Neither calculated nor measured, every value below is a machine-learned model's estimate of what the named method would find. Some random noise has been added.

The interfacial segregation energy (energy at the preferred interface site, taking the semiconductor interior as zero) for one Bi atom in place of a host Si atom at the interface that SiGe(110) forms with TiAl (remark: an idealized interface), according to estimated r2SCAN, is -1.3 eV.
For the pair binding strength (energy by which the neutral pair lies below its separate neutral constituents) of germanium with one Na atom in an interstitial position sitting right next to Co on the Ge sublattice, estimated HSE06 yields about 1.0 eV.
In estimated r2SCAN, the dopant segregation energy (best interface site relative to the semiconductor interior, negative if the interface is preferred) associated with a single Bi atom replacing Ge placed at the Cr-on-Ge(001) interface (remark: an idealized interface) is about -1.2 eV.
The estimated HSE06 functional places the trap binding energy (last interstitial only, all species neutral, positive if trapped) for interstitial Cr trapped by a vacancy with three Zn on neighbouring lattice sites in Si (Fd-3m) at about 2.0 eV.
For the total binding energy (energy released on assembling the neutral cluster from isolated neutral defects) of a vacancy whose nearest neighbours include one B and two S in Si (Fd-3m), estimated HSE06 yields 6.1 eV.
Density functional theory with estimated HSE06 puts the binding energy (energy released when two neutral defects form a neutral pair) for the B_i defect immediately neighbouring the Pd interstitial in SiGe, ordered as zinc blende (the real alloy is random) at 1.3 eV.
Density functional theory with estimated HSE06 puts the pair binding energy (energy of the isolated neutral defects minus that of the neutral pair) for a pair of adjacent defects in SiGe, ordered as zinc blende (the real alloy is random) comprising the As_Ge substitutional defect and H on the Si sublattice at about 1.5 eV.
Note that the estimated r2SCAN segregation energy (best interface site versus semiconductor bulk, negative values favour pile-up) for the Ru/Si(110) interface with one S atom in place of a host Si atom (remark: an idealized interface) is -2.1 eV.
